Machine-learning estimates, not calculations

{"formula": "orthorhombic Sr2PdO3 (001) covered by hexagonal Tb (0001)", "xc": "surrogate r²SCAN+rVV10", "remark": "this method failed a lab check: work of separation", "work of separation per unit area [J/m²]": 1.9}
{"formula": "NbB (111) (CrB type) with a CuZn (110) overlayer", "xc": "surrogate r²SCAN+rVV10", "remark": "this method has passed no lab check, and failed one on pairs that react", "interface separation energy [J/m²]": 3.3}
{"formula": "fcc Ni (111) covered by tetragonal CoGa3 (111)", "xc": "surrogate r²SCAN+rVV10", "work of separation per unit area [J/m²]": 3.3}
{"formula": "MgWO4 (010) (wolframite type) with a Li (110) overlayer", "xc": "surrogate r²SCAN+rVV10", "remark": "this method failed a lab check: a work of adhesion's change between two substrates", "interface separation energy [J/m²]": 1.2}